Estimates for ideal, clean interfaces

Task: estimate the ML-estimated r²SCAN+rVV10 result for ScSe(100) on a Cu2ZnSnS4(100) substrate (remark: this method failed a lab check: work of separation).
Answer: work of separation 1.28 J/m²

Q: What does ML-estimated r²SCAN+rVV10 give for LaPt2(100) on a HoHg(100) substrate?
A: The work of separation is 3.16 J/m².

Task: estimate the ML-estimated r²SCAN+rVV10 result for LiO(11-20) on a PtO2(010) substrate.
Answer: work of separation 1.91 J/m²

Task: estimate the ML-estimated r²SCAN+rVV10 result for TiIr3(110) on a Mo3Ga(110) substrate.
Answer: work of separation 6.38 J/m²

Q: What does ML-estimated r²SCAN+rVV10 give for VTc(111) on a CuAl2(101) substrate?
A: The work of separation is 4.45 J/m².

Q: What does ML-estimated r²SCAN+rVV10 give for Li(110) on top of B-type pentoxide-structured Nb2O5(111) (remark: this method failed a lab check: a work of adhesion's change between two substrates)?
A: The work of separation is 2.18 J/m².

Q: What does ML-estimated r²SCAN+rVV10 give for fcc Co(111) on a hexagonal GaN(10-10) substrate (remark: this method failed a lab check: work of separation)?
A: The work of separation is 2.32 J/m².

Task: estimate the ML-estimated r²SCAN+rVV10 result for Nb3Se4(10-10) on a Li(110) substrate.
Answer: work of separation 1.65 J/m²

Task: estimate the ML-estimated r²SCAN+rVV10 result for Sb2Te(0001) on a PtSe2(0001) substrate.
Answer: work of separation 0.33 J/m²

Q: What does ML-estimated r²SCAN+rVV10 give for Bi2TeO6(110) on a Cu2CdSnS4(001) substrate?
A: The work of separation is 0.7 J/m².

Task: estimate the ML-estimated r²SCAN+rVV10 result for Ti3AlN(110) on a Co2FeAl(110) substrate.
Answer: work of separation 4.6 J/m²

Q: What does ML-estimated r²SCAN+rVV10 give for BaSiO3(001) on a hexagonal BN(0001) substrate?
A: The work of separation is 0.4 J/m².

Task: estimate the ML-estimated r²SCAN+rVV10 result for Cr(100) on a β-W(100) substrate.
Answer: work of separation 4.22 J/m²

Q: What does ML-estimated r²SCAN+rVV10 give for NiSb2(010) on a ZrSi(010) substrate?
A: The work of separation is 1.25 J/m².

Q: What does ML-estimated r²SCAN+rVV10 give for P63/mmc Ru(0001) on I-42d CuBSe2(101) (remark: this method failed a lab check: work of separation)?
A: The work of separation is 2.32 J/m².

Q: What does ML-estimated r²SCAN+rVV10 give for Fe(110) on top of anti-CdI2-structured Nb2C(0001) (remark: this method has passed no lab check, and failed one on pairs that react)?
A: The work of separation is 5.06 J/m².